formula, space group, functional, transverse sound speed [km/s]
CaMg4Cu, Pmma, ML-r2SCAN, 3.13
TiNb9V9NiSb8, Cmme, ML-r2SCAN, 2.96
Ca2Pb3O8, P3221, ML-r2SCAN, 2.10
Zn2Sn2As3P, C2, ML-r2SCAN, 2.68
Pd4VCo5, Cm, ML-r2SCAN, 2.61
OLaSc8B2, P6/mmm, ML-r2SCAN, 3.43
Ac4C2O, C2/m, ML-r2SCAN, 1.69
SrSi6, Cmcm, ML-r2SCAN, 4.12
Mn6As2ThS3, C2/m, ML-r2SCAN, 2.46
Sr3CaBr8, P-1, ML-r2SCAN+rVV10, 1.65
Pt4Au2In, Pmmn, ML-r2SCAN, 1.52
Li7Ca9La3Zn8Fe21, P42/mmc, ML-r2SCAN, 2.43